Machine-learning estimates for real and hypothetical materials

compound & symmetry & system & method & remark & result \\
\hline
amorphous P0.8Nb0.2O2.5 on GaN & - & - & ML-r²SCAN with hybrid band edges & a learned potential made the glass; this method failed a lab check & conduction band offset (P$_{0.8}$Nb$_{0.2}$O$_{2.5}$ relative to GaN) 2.71 eV \\
Pb$_3$Zr$_3$HoPrO$_{12}$ & P$\bar{1}$ & at 300 K & ML-r²SCAN & - & isotopically pure lattice thermal conductivity 1.23 W/m-K \\